Estimated by a model fitted to DFT

Pm-3m TaIr3(100) on I-43d Bi4Ge3O12(100) by estimated r2SCAN+rVV10 (remark: this method failed a lab check: work of separation) => W_sep 1.99 J/m²
I-43d Sc4C3(110) on Pm-3m BaSnO3(110) by estimated r2SCAN+rVV10 => W_sep 3.31 J/m²
rhodium(001) coating on tantalum monoboride (101) by estimated r2SCAN+rVV10 (remark: this method has passed no lab check, and failed one on pairs that react) => W_sep 5.21 J/m²
P63/mmc WS2(0001) on Fm-3m CsF(100) by estimated r2SCAN+rVV10 => W_sep 0.27 J/m²
I41md NbP(103) on F-43m AlP(110) by estimated r2SCAN+rVV10 (remark: this method failed a lab check: work of separation) => W_sep 1.14 J/m²
hexagonal palladium monotelluride (101̄1)/monoclinic ditellurium pentoxide (101̄) by estimated r2SCAN+rVV10 (remark: this method failed a lab check: work of separation) => W_sep 0.55 J/m²
cubic yttrium phosphide (100)/tetragonal silver tetrafluoroaurate (110) by estimated r2SCAN+rVV10 (remark: this method failed a lab check: work of separation) => W_sep 1.57 J/m²
tetragonal NbPd₃(001)/tetragonal yttrium disilicide (001) by estimated r2SCAN+rVV10 => W_sep 4.96 J/m²
hexagonal tantalum diboride (101̄1)/cubic MgPd(110) by estimated r2SCAN+rVV10 => W_sep 2.79 J/m²
body-centered cubic vanadium(100)/hexagonal KSnAs(101̄0) by estimated r2SCAN+rVV10 (remark: this method failed a lab check: work of separation) => W_sep 2.42 J/m²
B1 lanthanum bismuthide (100)/rhombohedral barium hexafluorosilicate (112̄0) by estimated r2SCAN+rVV10 (remark: this method failed a lab check: work of separation) => W_sep 0.42 J/m²
Pm-3m PrMg(111) on R32 Ni3S2(10-11) by estimated r2SCAN+rVV10 => W_sep 2.87 J/m²
cubic ScPt(110)/cubic strontium zirconate (110) by estimated r2SCAN+rVV10 (remark: this method failed a lab check: work of separation) => W_sep 1.96 J/m²
CuAu-I-type platinum manganese (101)/tetragonal dititanium nitride (110) by estimated r2SCAN+rVV10 => W_sep 3.77 J/m²
H-phase Ti₂AlN(101̄0)/tetragonal Ta₃B₂(110) by estimated r2SCAN+rVV10 => W_sep 2.69 J/m²
face-centered cubic palladium(111)/FeSi-type PdGa(111) by estimated r2SCAN+rVV10 => W_sep 3.33 J/m²
D8m pentatungsten trisilicide (110)/tetragonal zirconium silicon selenide (001) by estimated r2SCAN+rVV10 => W_sep 1.11 J/m²
Fd-3m Y2Ti2O7(110) on P4/nmm LaOF(100) by estimated r2SCAN+rVV10 => W_sep 1.12 J/m²
tetragonal Ir₃Si(001)/orthorhombic zirconium digermanide (010) by estimated r2SCAN+rVV10 => W_sep 5.33 J/m²
P63/mmc Sr(0001) on Fddd Ag2SO4(001) by estimated r2SCAN+rVV10 (remark: this method failed a lab check: work of separation) => W_sep 1.79 J/m²
orthorhombic scandium monosilicide (001)/tantalum nitride (101̄0) (P6̄2m) by estimated r2SCAN+rVV10 => W_sep 3.3 J/m²
orthorhombic dimolybdenum carbide (010)/AlB2-type ytterbium disilicide (112̄1) by estimated r2SCAN+rVV10 => W_sep 3.48 J/m²
body-centered cubic tungsten(110)/trigonal CaMg₂Sb₂(0001) by estimated r2SCAN+rVV10 (remark: this method failed a lab check: work of separation) => W_sep 1.88 J/m²
tetragonal iron platinum (101)/hexagonal zinc oxide (101̄0) by estimated r2SCAN+rVV10 (remark: this method failed a lab check: work of separation) => W_sep 1.37 J/m²
Fm-3m TbTe(100) on P-421m BaS3(001) by estimated r2SCAN+rVV10 (remark: this method failed a lab check: work of separation) => W_sep 1.05 J/m²
CsCl-type TbMg(111)/cubic strontium selenide (100) by estimated r2SCAN+rVV10 (remark: this method failed a lab check: work of separation) => W_sep 0.92 J/m²
P-3m1 SrMg2N2(0001) on F-43m BN(100) by estimated r2SCAN+rVV10 => W_sep 2.73 J/m²
P63/m Nb3Te4(10-10) on Pnma Co2Si(100) by estimated r2SCAN+rVV10 => W_sep 2.79 J/m²
hexagonal magnesium(0001)/hexagonal NbAu₂(101̄1) by estimated r2SCAN+rVV10 => W_sep 2.61 J/m²
face-centered cubic aluminum(110)/rhombohedral RbHoSe₂(101̄1) by estimated r2SCAN+rVV10 (remark: this method failed a lab check: work of separation) => W_sep 0.58 J/m²
I4/mcm Zr2Ni(110) on Fm-3m Co(111) by estimated r2SCAN+rVV10 => W_sep 4.13 J/m²
tetragonal zinc germanium phosphide (100)/layered perovskite Ca₃Ti₂O₇(100) by estimated r2SCAN+rVV10 => W_sep 1.1 J/m²